Estimates only: a machine-learned model predicted what each named method would give, and no value below is a calculation or measurement. Some random noise has been added.

ML-r2SCAN | one Ru atom in an interstitial position at the junction of VRh and Ge(001) (remark: an idealized interface) | interface segregation energy | -1.97 eV
This section concerns a single C interstitial at the interface between Zr2Si and SiGe(001) (remark: an idealized interface), whose minimum segregation energy (interface minus semiconductor interior, at the most favourable site) in ML-r2SCAN is about -3.3 eV.
For the IrGe/Si(111) interface with Ni at an interstitial site (remark: an idealized interface), we find the ML-r2SCAN best-site segregation energy to be about -1.1 eV.
Question: For an interface between YS and Si(111) containing Se substituting for Si (remark: an idealized interface), what is the segregation energy (minimum dopant energy over interface sites minus its energy within the semiconductor) in ML-r2SCAN? Answer: -1.52 eV.
ML-r2SCAN puts the best-site segregation energy (interface minus semiconductor interior) for Ga occupying one Si site in the interfacial region of TiIr3 (relaxed from COD 1523588)/Si(001) (remark: an idealized interface) at -0.8 eV.
For Zn on a host lattice site located at the Si(110)/MoNi3 boundary (remark: an idealized interface), the ML-r2SCAN best-site segregation energy is -2.06 eV.
The interfacial dopant segregation energy that ML-r2SCAN assigns to Ta2Si (CuAl2 type) on Si(001) with an extra S atom between lattice sites at the interface (remark: an idealized interface) is -3.2 eV.
For an extra Hf atom between lattice sites where K meets Si(111) (remark: an idealized interface), the ML-r2SCAN segregation energy per dopant atom is -1.4 eV.
We consider Ge on the Si sublattice at the interface of Si(001) with an overlayer of Y5Ge3 (Mn5Si3 type) (remark: an idealized interface), for which the ML-r2SCAN interfacial dopant segregation energy is 0.1 eV.
Note on Au at an interstitial site in the interfacial region of In/SiGe(001) (remark: an idealized interface): interface segregation energy (lowest-energy interface site minus semiconductor bulk site) with ML-r2SCAN is -3.52 eV.
The entry for Sn at a site normally held by Ge at the interface that Ge(111) forms with Hf5Si3 (remark: an idealized interface) records the ML-r2SCAN dopant segregation energy (positive if the dopant prefers the semiconductor interior to every interface site) as about -0.27 eV.
Checked the ML-r2SCAN segregation energy for the Fe interstitial at the interface between Zr5Ge3 and Si(111) (remark: an idealized interface) and got about -2.67 eV.
At the ML-r2SCAN level, the solute segregation energy (energy with the dopant at its preferred interface site less that with it in the semiconductor) for TiNi3 on Si(111) with the Ti_i defect at the interface (remark: an idealized interface) is -2.6 eV.
ML-r2SCAN | an interstitial Fe atom sitting between the Ir2Si film and the Si(110) surface (remark: an idealized interface) | segregation energy (minimum dopant energy over interface sites minus its energy within the semiconductor) | about -1.5 eV
The solute segregation energy (energy with the dopant at its preferred interface site less that with it in the semiconductor) that ML-r2SCAN assigns to Lu on Si(111) with one Cl atom in an interstitial position at the interface (remark: an idealized interface) is -5.3 eV.
